Learned estimates of DFT results for materials that may not exist

Calculations on tetragonal SrRh2Sn2 (space group P4/nmm) with ML-r2SCAN yield an imaginary part of the interband dielectric function at 2 eV of 12.2.

Calculations on orthorhombic CaMg4AsAu2 (space group Pmm2) with ML-r2SCAN yield an imaginary part of the interband dielectric function at 2 eV of 15.5.

With ML-r2SCAN, we obtain for hexagonal Y3Mg3S2Zn (space group P-62m) an imaginary part of the interband dielectric function at 2 eV of 18.5.

Calculations on hexagonal MgZr5Zn3 (space group P63/mcm) with ML-r2SCAN yield an imaginary part of the interband dielectric function at 2 eV of 21.7.

Calculations on trigonal Sr2RuGe6 (space group P-3m1) with ML-r2SCAN yield an imaginary part of the interband dielectric function at 2 eV of 19.9.

With ML-r2SCAN, we obtain for orthorhombic Ca16Al3Ga21Fe16 (space group Amm2) an imaginary part of the interband dielectric function at 2 eV of 17.6.

Calculations on tetragonal Sr2AgAu4Zn3 (space group P-4m2) with ML-r2SCAN yield an imaginary part of the interband dielectric function at 2 eV of 13.0.

With ML-r²SCAN+rVV10, we obtain for rhombohedral Ca4LaHf3Se8 (space group R-3m) an imaginary part of the interband dielectric function at 2 eV of 3.06.